Machine-learning estimates, not calculations

{"formula": "Sc2O3", "sg": "Ia-3", "case": "Cu migration by the interstitial mechanism, bixbyite, charge +2", "xc": "estimated DFT-r2SCAN", "migration barrier [eV]": 1.15}